These calculated values have been blurred a little, so none is exact.

The approximate HSE06 hybrid DFT result for the migration barrier (within the (0 0 1) plane) of $\mathrm{Fe_{i}}$ diffusion in hexagonal lanthanum oxide (singly positive, unpaired electrons: 3) is 0.66 eV.
For $\mathrm{N_{i}}$ diffusion in fluorite-type nickel disilicide (remark: The final single points moved r2SCAN's barrier by +0.14 eV, so it depends on the k-points, or on which electronic state a run finds), the migration barrier (in all three dimensions) expected from approximate r2SCAN meta-GGA is about 0.38 eV.
For $\mathrm{Mg_{i}}$ diffusion in ordered zinc-blende SiGe (doubly positive), the migration barrier (in all three dimensions) expected from approximate HSE06 hybrid DFT is 1.2 eV.
For $\mathrm{Mn_{i}}$ diffusion in 4H-silicon carbide (singly positive) (remark: The lowest form's or the saddle's largest moves, in the smaller cell and then in HSE06, add up to over 0.8 Å, so HSE06's value is less sure; At the highest saddle the closed shell isn't the lowest electronic state; If the spin changes on the way, to 2 unpaired electrons, the barrier in r2SCAN in the smaller cell could be as low as 3.01 eV; If the spin changes on the way, to 4 unpaired electrons, the barrier in r2SCAN could be as low as 2.41 eV; If the spin changes on the way, to 4 unpaired electrons, the barrier in HSE06 could be as low as 2.28 eV), the approximate r2SCAN meta-GGA migration barrier (within the (0 0 1) plane) is about 3.4 eV.
For reference, the approximate HSE06 hybrid DFT migration barrier (in all three dimensions) for $\mathrm{Zn_{i}}$ diffusion in zinc-blende aluminum arsenide (net charge 0) is 0.6 eV.
For Ta-vacancy-assisted migration of Ta-site vanadium in rock-salt tantalum carbide (remark: The lowest form has the vacancy as far from the guest as the definition allows, so they may repel, and be kept together only by the definition), we find the approximate r2SCAN meta-GGA migration barrier (in all three dimensions) to be about 4.8 eV.
Next is $\mathrm{Mn_{i}}$ diffusion in tetragonal strontium titanate (triply positive, unpaired electrons: 4), where approximate HSE06 hybrid DFT puts the migration barrier (in all three dimensions) at 1.38 eV.
Approximate HSE06 hybrid DFT puts the migration barrier (in all three dimensions) for P-vacancy-assisted migration of P-site S in zinc-blende indium phosphide (doubly positive) (remark: The guest and the vacancy have formal charges of one sign, so they may repel, and be kept together only by the definition) at about 2.11 eV.
When C-vacancy-assisted migration of C-site Te in diamond-cubic carbon (net charge 0) (remark: r2SCAN's barrier changed by -0.51 eV from the smaller supercell to the larger, so it may not be converged in the cell's size) is treated with approximate HSE06 hybrid DFT, the migration barrier (in all three dimensions) is about 10.81 eV.
If you need the migration barrier (within the (0 0 1) plane) for $\mathrm{W_{i}}$ diffusion in wurtzite gallium nitride (doubly positive, unpaired electrons: 2), approximate r2SCAN meta-GGA gives about 1.25 eV.
Property: migration barrier (in all three dimensions); system: Y-vacancy-assisted migration of Y-site In in bixbyite yttrium oxide (triply negative); approximate r2SCAN meta-GGA value: 2.5 eV.
For W migration by the interstitial mechanism in Al2O3 (C2/m, θ-phase, charge +2, unpaired electrons: 2), the migration barrier (along [0 1 0]) expected from approximate r2SCAN meta-GGA is 1.05 eV.
Turning to Pd migration by the interstitial mechanism in BAs (F-43m, zinc-blende, charge 0), the approximate r2SCAN meta-GGA migration barrier (in all three dimensions) amounts to about 0.3 eV.
We report the approximate r2SCAN meta-GGA migration barrier (along [0 1 0]) for Ag migration by the interstitial mechanism in Al2O3 (C2/m, θ-phase, charge +1) (remark: The lowest form's or the saddle's largest moves, in the smaller cell and then in HSE06, add up to over 0.8 Å, so HSE06's value is less sure) as about 0.10 eV.
If approximate HSE06 hybrid DFT is used for $\mathrm{B_{i}}$ diffusion in zircon-type hafnium silicate (triply positive), the resulting migration barrier (along [0 0 1]) is about 0.39 eV.
For a system consisting of $\mathrm{Ru_{i}}$ diffusion in zinc-blende ZnS (doubly positive) (remark: If the spin changes on the way, to 2 unpaired electrons, the barrier in r2SCAN in the smaller cell could be as low as 1.80 eV; If the spin changes on the way, to 4 unpaired electrons, the barrier in r2SCAN could be as low as 1.71 eV; If the spin changes on the way, to 4 unpaired electrons, the barrier in HSE06 could be as low as 1.87 eV), the approximate HSE06 hybrid DFT migration barrier (in all three dimensions) is 1.8 eV.
For interstitial vanadium diffusion in fluorite-type calcium fluoride (triply positive, unpaired electrons: 2) (remark: r2SCAN's barrier changed by -0.44 eV from the smaller supercell to the larger, so it may not be converged in the cell's size), the approximate HSE06 hybrid DFT migration barrier (in all three dimensions) is about 1.96 eV.
Note that the approximate HSE06 hybrid DFT migration barrier (in all three dimensions) for $\mathrm{Cl_{i}}$ diffusion in wurtzite aluminum nitride (singly positive) is 1.4 eV.
